Estimates from a network trained on simulations for possibly hypothetical materials

compound & space group & functional & work function [eV] \\
\hline
orthorhombic Sc$_{6}$CoPt$_{5}$(201) & Cmmm & ML-PBEsol & 3.64 \\
tetragonal Zr$_{2}$TaSi(100) & P4$_{2}$/n & ML-r2SCAN & 3.63 \\